Surrogate-model predictions for materials that may not exist (not first-principles results):

amorphous 46.8SiO<sub>2</sub>–16.5B<sub>2</sub>O<sub>3</sub>–26.6CaO–10.1Al<sub>2</sub>O<sub>3</sub> (mol%) | ML-r2SCAN with HSE06's shift (remark: a learned potential made the glass; this method failed a lab check) | predicted Tauc gap 6.86 eV
lithium copper telluride LiCuTe (No. 81), temperature: 300 | ML-r²SCAN | mean lattice thermal conductivity with one isotope of each element at 300 K by the Boltzmann equation in r2SCAN 1.97 W/(m K)
AlGaN (43.75% Al)/Mg<sub>0.0625</sub>Cd<sub>0.125</sub>Zn<sub>0.8125</sub>O heterostructure, strained to Al<sub>0.5</sub>Ga<sub>0.5</sub>N (0001) | ML-HSE06+SOC (remark: this method failed a lab check) | hole barrier from the first layer into the second -0.47 eV
niobium cadmium germanide Nb<sub>2</sub>CdGe (No. 225) | ML-r²SCAN | predicted band gap 0.00 eV
tin oxide SnO (No. 62) | ML-r2SCAN+rVV10 | static permittivity 15.7
a-Ga<sub>23</sub>Ge<sub>6</sub>Se<sub>19</sub>S<sub>52</sub> | ML-r2SCAN+rVV10 (remark: a learned potential made the glass) | Young's modulus 24.4 GPa
BaMn<sub>2</sub>OSe<sub>2</sub> (No. 123) | ML-HSE06 | energy of formation -1.71 eV per atom
Tl dissolved in Ir at 750 K | ML-r²SCAN | free energy of segregation to grain boundaries -1.12 eV
amorphous Ge37S50Te13 | ML-r2SCAN+rVV10 (remark: a learned potential made the glass) | formation energy -0.19 eV/atom
LaRh<sub>2</sub> on a GaP(110) substrate | ML-r²SCAN | interface energy -0.21 J/m²
BaW12Si6 (R-3m) | ML-r²SCAN | plasma frequency 2.74 eV
amorphous 74.1SrO–20.1SiO<sub>2</sub>–5.8Al<sub>2</sub>O<sub>3</sub> (mol%) | ML-HSE06 (remark: a learned potential made the glass) | predicted gap with tail states 4.50 eV
intermetallic Ni<sub>2</sub>Pd<sub>7</sub>Bi (001) surface (No. 12) | ML-r²SCAN | work function 4.48 eV
NaIn<sub>3</sub>SCl<sub>6</sub> (No. 29) | ML-r2SCAN+rVV10 | hole mass 3.2 m_e
Zn10CdTe10S (P1) | ML-r²SCAN | mean linear thermal expansion at 300 K 8.7 ppm/K
niobium vanadium oxide Nb<sub>5</sub>V<sub>7</sub>O<sub>30</sub> (No. 6), (010) face | ML-r2SCAN+rVV10 | ionization potential 7.88 eV